ML estimates for possibly hypothetical materials

Crystal, Symmetry, System, Functional, Result
CsVI3, "P63/mmc, No. 194", evaluated at temperature T = 300 K, ML-r2SCAN+U+rVV10, lattice thermal conductivity 0.61 W/(m K)
SrBi4Th4O15, "I4/mmm, No. 139", -, ML-r2SCAN shifted to the HSE06 gap with spin–orbit coupling, n(589 nm) 2.41